Machine-learning estimates, not calculations

Compound; Space group; System; Functional; Remark; Result
β-Ga2O3; C2/m; C on O's site next to a vacancy of Ga; surrogate hybrid DFT (HSE06); shallow levels aren't counted; (−1/−3) charge transition level above the VBM 4.07 eV
corundum (alumina); -; pair made of a copper interstitial defect and carbon incorporated on the aluminum sublattice; ML-predicted hybrid DFT (HSE06); -; pairing energy for C_Al^+1 + Cu_i^+2 ⇌ (C_Al–Cu_i)^+3 (positive if bound) 0.57 eV